ML estimates for known or invented materials (not calculations).

We ran ML-HSE06 + SOC on the interface of ZnSe with AlSb on InP(001) (remark: this method failed a lab check) and found that its hole barrier from ZnSe into AlSb is -1.3 eV. We ran ML-r2SCAN+rVV10 on Hf$_{8}$H$_{17}$N$_{3}$O$_{4}$ [P2$_{1}$, no. 4] and found that its electron band mass is 2.0 m_0. We ran ML-r2SCAN+rVV10 on amorphous Hf59Al28Zr13 oxide (remark: a learned potential made the glass) and found that its mass density (ρ) is 7.6 g/cm³. We ran ML-r2SCAN+rVV10 with HSE06 band edges on Re (0001) on top of BeO (11−20) and found that its n-type SBH is 5.2 eV. We ran ML-r2SCAN+rVV10 on Pnma PtSi(101) on I41md TaP(001) (remark: this method failed a lab check) and found that its work of separation is 4.3 J/m2. We ran ML-r2SCAN on LaVS$_{3}$ [Pnma, no. 62] and found that its electronic dielectric permittivity ε$_{el}$ (r2SCAN meta-GGA) is 11. When F incorporated on the Se sublattice (F$_{\mathrm{Se}}$) in CsAs$_{2}$Se$_{3}$ [Pnma, no. 62] is calculated with ML-HSE06 (remark: further charges may be stable), the (0/+1) donor level above the valence band is 1.3 eV. When a-SiO$_{2}$/a-HfO$_{2}$ (oxide layer: 75% Ag + 25% P) is calculated with ML-r2SCAN (remark: a learned potential made the glass; this method failed a lab check; the HfO2 is largely crystalline), the change in threshold voltage is -0.90 V. When BiGaF$_{6}$ [R-3, no. 148] is calculated with ML-r2SCAN, the static k value is 10. When a-SiO$_{2}$/a-HfO$_{2}$ (oxide layer: 75% V + 25% Al) is calculated with ML-r2SCAN (remark: a learned potential made the glass; this method failed a lab check; the HfO2 is largely crystalline), the change in threshold voltage is -0.07 V. We ran ML-r2SCAN on a learned potential's paths on Mo vacancy diffusion in Mo$_{5}$As$_{4}$ [I4/m, no. 87] (path: the easiest) and found that its migration barrier E$_{m}$ is 3.0 eV. When an InAl$_{4}$P$_{5}$(010) slab [Imm2, no. 44] (from the bulk band edges) is calculated with ML-r2SCAN, the E$_{vac}$ − E$_{VBM}$ is 5.8 eV. When B$_{10}$H$_{3}$Br$_{2}$F$_{2}$IN$_{2}$ [P1, no. 1] is calculated with ML-r2SCAN+rVV10, the predicted band gap is 2.9 eV. When a CaMn$_{3}$O$_{5}$(001) slab [P2$_{1}$/m, no. 11] is calculated with ML-RPBE, the ΔE_OH* (RPBE) is -0.2 eV. When the interface of Hg$_{x}$Mg$_{1-x}$Te (x = 0.3125) with Zn$_{x}$Cd$_{1-x}$Te (x = 0.3125) on CdTe(110) is calculated with ML-HSE06 + SOC (remark: this method failed a lab check), the electron barrier from Hg$_{0.3125}$Mg$_{0.6875}$Te into Zn$_{0.3125}$Cd$_{0.6875}$Te is -0.1 eV. When amorphous Se72Zn18In10 oxide is calculated with ML-r2SCAN+rVV10 (remark: a learned potential made the glass), the E is 42 GPa.